Approximate values: calculated results with some random noise added.

Approximate HSE06 puts the binding energy (positive if they attract) (between neutral defects) for a defect pair of a missing oxygen atom and a titanium atom occupying a hafnium lattice site in monoclinic hafnia at about 0.69 eV.
For a system consisting of Si on Ga's site next to interstitial O in beta-Ga2O3 (C2/m), the approximate HSE06 binding energy (positive if they attract) (between neutral defects) is 0.69 eV.
Our approximate HSE06 estimate of the binding energy (positive if they attract) (between neutral defects) for N on O's site next to Ta on Hf's site in HfO2 (Pca21) is about 3.4 eV.
Next is an oxygen–copper divacancy in cuprite copper(I) oxide (remark: the host may rearrange around v_Cu(0)), where approximate HSE06 puts the binding energy (positive if they attract) (between neutral defects) at about 0.01 eV.
Entry for Al on Zr's site next to Mg on Hf's site in HfZrO4 (Pc, an ordered alloy) (remark: the host may rearrange around Al_Zr–Mg_Hf(0); Al_Zr–Mg_Hf can rearrange into a lower defect; the host may rearrange around Mg_Hf(0)): approximate HSE06 binding energy (positive if they attract) (between neutral defects) = 1.52 eV.
For Al on Ga's site next to As on N's site in wurtzite GaN (P63mc), approximate HSE06 gives the binding energy (positive if they attract) (between neutral defects) as about 0.31 eV.
With approximate HSE06, the binding energy (positive if they attract) (between neutral defects) for Nb on Hf's site next to Zr on Hf's site in monoclinic HfO2 (P21/c) is about -0.05 eV.
Next is a defect pair of a beryllium atom occupying an aluminum lattice site and a beryllium atom occupying an aluminum lattice site in zinc-blende aluminum arsenide (F-43m), where approximate HSE06 puts the binding energy (positive if they attract) (between neutral defects) at 0.36 eV.
Note on a defect pair of a lanthanum atom occupying a hafnium lattice site and an aluminum atom occupying a silicon lattice site in HfSiO4 (hafnium orthosilicate) (I41/amd) (remark: Al_Si–La_Hf can rearrange into a lower defect): binding energy (positive if they attract) (between neutral defects) with approximate HSE06 is 0.12 eV.
If approximate HSE06 is used for a defect pair of interstitial copper and substitutional boron in silicon-I, the resulting binding energy (positive if they attract) (between neutral defects) is about 1.14 eV.
For S on O's site next to interstitial Li in wurtzite ZnO (P63mc), the binding energy (positive if they attract) (between neutral defects) expected from approximate HSE06 is about 0.22 eV.
If approximate HSE06 is used for Be on In's site next to Mg on In's site in zinc-blende InP (F-43m), the resulting binding energy (positive if they attract) (between neutral defects) is about 0.34 eV.
